Estimates from a network trained on simulations for possibly hypothetical materials (not simulated directly)

[ML-r2SCAN, against HSE06's band edges] tetragonal Ba₂AlHf₃AsO₈ (P4mm), Cuᵢ defect: ionization energy of the deepest defect level, measured from the nearer band edge = 0.63 eV
[ML-r2SCAN, against HSE06's band edges] rhombohedral ZnGaAsO (R3m), Hf_{Ga} defect: ionization energy of the deepest defect level, measured from the nearer band edge = 0.149 eV
[ML-r2SCAN, against HSE06's band edges] orthorhombic Cu₂SiTeS₂ (Cmc2₁), Hᵢ defect: ionization energy of the deepest defect level, measured from the nearer band edge = 0.59 eV
[ML-r2SCAN+rVV10, against HSE06's band edges] monoclinic BaBi₂O₄ (C2/m), Pd_{Bi} defect: ionization energy of the deepest defect level, measured from the nearer band edge = 1.66 eV
[ML-r2SCAN, against HSE06's band edges] LaNdAl3Ga3O12 (R32), N on O's site (remark: 4f levels left out): ionization energy of the deepest defect level, measured from the nearer band edge = 2.09 eV
[ML-r2SCAN+rVV10, against HSE06's band edges] monoclinic AlBO₃ (C2/c), Fᵢ defect: ionization energy of the deepest defect level, measured from the nearer band edge = 2.98 eV
[ML-r2SCAN, against HSE06's band edges] PbRe2O8 (P31m), Rh on Pb's site: ionization energy of the deepest defect level, measured from the nearer band edge = 1.67 eV
[ML-r2SCAN, against HSE06's band edges] La3TaO7 (Cmcm), Pb on La's site: ionization energy of the deepest defect level, measured from the nearer band edge = 1.61 eV
[ML-r2SCAN+rVV10, against HSE06's band edges] monoclinic SnTeS (P2₁/c), Hᵢ defect: ionization energy of the deepest defect level, measured from the nearer band edge = 0.58 eV
[ML-r2SCAN, against HSE06's band edges] tetragonal LiAlGeSiN₄ (I-4), Vac_{Li} defect: ionization energy of the deepest defect level, measured from the nearer band edge = 1.22 eV
[ML-r2SCAN, against HSE06's band edges] TiO2 (Pbca), interstitial H: ionization energy of the deepest defect level, measured from the nearer band edge = 0.289 eV
[ML-r2SCAN, against HSE06's band edges] orthorhombic CdAl₂O₄ (Pnma), Fᵢ defect: ionization energy of the deepest defect level, measured from the nearer band edge = 1.99 eV
[ML-r2SCAN, against HSE06's band edges] orthorhombic ordered In₀.₅Al₀.₅N (Pna2₁), Co_{In} defect: ionization energy of the deepest defect level, measured from the nearer band edge = 1.01 eV
[ML-r2SCAN+rVV10, against HSE06's band edges] rhombohedral RbYS₂ (R-3m), P_{S} defect: ionization energy of the deepest defect level, measured from the nearer band edge = 1.43 eV
[ML-r2SCAN, against HSE06's band edges] tetragonal NaLaO₂ (I4₁/amd), Cᵢ defect: ionization energy of the deepest defect level, measured from the nearer band edge = 2.19 eV
[ML-r2SCAN, against HSE06's band edges] monoclinic ScNbO₄ (P2/c), Ru_{Nb} defect: ionization energy of the deepest defect level, measured from the nearer band edge = 2.36 eV
[ML-r2SCAN, against HSE06's band edges] trigonal Y₂O₃ (P3₁), Hᵢ defect: ionization energy of the deepest defect level, measured from the nearer band edge = 2.37 eV
[ML-r2SCAN+rVV10, against HSE06's band edges] monoclinic Ag₂CdSnSe₂S₂ (C2), Ge_{S} defect: ionization energy of the deepest defect level, measured from the nearer band edge = 0.359 eV
[ML-r2SCAN+rVV10, against HSE06's band edges] rhombohedral FrYSe₂ (R-3m), As_{Se} defect: ionization energy of the deepest defect level, measured from the nearer band edge = 1.01 eV
[ML-r2SCAN, against HSE06's band edges] cubic ordered In₀.₇₅Ga₀.₂₅P (P-43m), Ta_{In} defect: ionization energy of the deepest defect level, measured from the nearer band edge = 0.51 eV
[ML-r2SCAN, against HSE06's band edges] monoclinic Al₂Ge₂O₇ (C2/c), Hᵢ defect: ionization energy of the deepest defect level, measured from the nearer band edge = 1.10 eV
[ML-r2SCAN+rVV10, against HSE06's band edges] rhombohedral BiSbTe₃ (R3m), Oᵢ defect: ionization energy of the deepest defect level, measured from the nearer band edge = 0.145 eV
[ML-r2SCAN+rVV10, against HSE06's band edges] pyrochlore Y₂Pt₂O₇, Mg_{Y} defect: ionization energy of the deepest defect level, measured from the nearer band edge = 0.51 eV
[ML-r2SCAN, against HSE06's band edges] cubic ordered Sr₀.₇₅Ca₀.₂₅O (Pm-3m), Sᵢ defect: ionization energy of the deepest defect level, measured from the nearer band edge = 1.71 eV